Approximate values from a learned model for known or invented materials (not calculations):

According to ML-r²SCAN on a learned potential's paths, migration of the W vacancy in face-centered cubic W (path: the easiest) has an E_mig of 2.21 eV.
According to ML-r²SCAN on a learned potential's paths, migration of the P vacancy in monoclinic AgAlP2Se6 [C2, #5] (ion charge: 1, path: the easiest) has an E_mig of 1.10 eV.
At the ML-r²SCAN+rVV10 on a learned potential's paths level, Zn hopping between interstitial positions in monoclinic Zn2PdPtSe4 [P21/c, #14] (ion charge: 2, path: the easiest) shows an E_mig of 0.55 eV.
At the ML-r²SCAN on a learned potential's paths level, migration of the Zn vacancy in triclinic Li3Zn2AgGe2Te8 [P-1, #2] (ion charge: 1, path: the easiest) shows an E_mig of 0.90 eV.
According to ML-HSE06 on a learned potential's paths, migration of the Be vacancy in rhombohedral BeCdGa2B2S8 [R3m, #160] (ion charge: 1, path: the easiest) has an E_mig of 1.43 eV.
At the ML-HSE06 on a learned potential's paths level, C hopping between interstitial positions in triclinic PH4C3O [P-1, #2] (ion charge: 2, path: the easiest) shows an E_mig of 0.70 eV.
According to ML-HSE06 on a learned potential's paths, Se hopping between interstitial positions in cubic Tl3TaSe4 [I-43m, #217] (path: the easiest) has an E_mig of 0.36 eV.
According to ML-HSE06 on a learned potential's paths, migration of the Cu vacancy in monoclinic Cu2MgSiTeSe3 [Cm, #8] (ion charge: 1, path: the easiest) has an E_mig of 0.74 eV.
According to ML-HSE06 on a learned potential's paths, migration of the La vacancy in orthorhombic LaGaTe3 [Pnma, #62] (ion charge: 3, path: the easiest) has an E_mig of 1.55 eV.
According to ML-r²SCAN on a learned potential's paths, migration of the Zn vacancy in orthorhombic Zn3Mo [Pmmn, #59] (path: the easiest) has an E_mig of 0.54 eV.
According to ML-HSE06 on a learned potential's paths, Mg hopping between interstitial positions in tetragonal MgWO4 [I41/a, #88] (ion charge: 2, path: the easiest) has an E_mig of 0.77 eV.
According to ML-r²SCAN on a learned potential's paths, N migration by the vacancy mechanism in Mo24N13 [Pm] (path: the easiest) has an E_mig of 2.15 eV.